Estimates, from a fitted model

# ML-estimated band-gap energy [electron volts]
Sr$_{0.5}$Ta$_{0.7}$Nb$_{0.3}$O$_3$ 3.5
LiLuO$_2$ 6.2
Nd0.5Pr0.5GaO3 4.5
Cs$_2$AgBiBr$_{5.87}$I$_{0.13}$ 2.2
Ti2TlBiO6 2.9
Cu$_{0.9}$Fe$_{0.1}$O 1.6
BiS$_{0.86}$Se$_{0.14}$I 1.5
TbV$_2$BO$_8$ 3.2
Ca$_3$Ga$_2$P$_4$ 1.6
BaLa$_{0.95}$Nd$_{0.05}$CuS$_3$ 2.4
K$_4$Nb$_2$O$_{11}$ 3.8
RbMg$_2$BBr$_2$O$_3$ 6.6
InP$_{0.7}$Sb$_{0.3}$ 0.8
LiCdAs 0.60
K$_3$Sm(SbSe$_4$)$_2$ 1.6
Na$_9$In$_2$H$_6$IBr 3.1